Machine-learning estimates, not calculations

[ML-estimated HSE] monoclinic hafnium(IV) oxide, complex formed by a sodium interstitial and a titanium dopant on a hafnium site: E_b (energy cost of separating the pair) for neutral defects = 2.52 eV